# Properties predicted by machine learning for real and hypothetical materials (not simulated directly)

ML-r²SCAN predicts that Zr24Co15N38 (Immm) has a bulk modulus of 235 GPa.
ML-r²SCAN predicts that Ta3VSi2B6 (No. 180) has a bulk modulus of 263 GPa.
ML-r²SCAN gives CsK4NaGd2I12 (No. 2) a bulk modulus of 10.2 GPa.
ML-r2SCAN+U gives SbB3O6 (No. 9) a bulk modulus of 26.6 GPa.
ML-PBEsol predicts that InHf4N3 (P63/mmc) has a bulk modulus of 204 GPa.
ML-r²SCAN gives Be4As3Os3S8 (Immm) a bulk modulus of 136 GPa.
ML-r²SCAN predicts that Mg6RhAu2 (P-3m1) has a bulk modulus of 73 GPa.
ML-r²SCAN predicts that AuAs2 (No. 205) has a bulk modulus of 100 GPa.